* ordered Al0.125Ga0.875N (Cm, monoclinic), antisite N on the Al sublattice: ML-r2SCAN with HSE06 band edges (remark: further charges may be stable) (1+/0) defect level above the top of the valence band 2.01 eV
* Tc (Pm-3n, cubic), isolated Y impurity: ML-r2SCAN heat of solution ΔH_sol from the pure element 1.39 eV
* Th4Ag8Te7S2 (Cm, monoclinic): ML-r2SCAN bulk modulus B0 58 GPa
* CuSeO4·H2O (P-1, triclinic), Mn substituting for Se, in the growth that favours it most: ML-r2SCAN with HSE06 band edges (remark: further charges may be stable) formation energy (EF = Eg/2) 2.10 eV